Surrogate-model predictions

compound; space group; case; functional; remark; location of ε(0/-1) above the valence band edge [eV]
2H-MoS2; P63/mmc; Re on Mo's site next to Sn on Mo's site; ML-predicted HSE06; shallow levels aren't counted; 0.25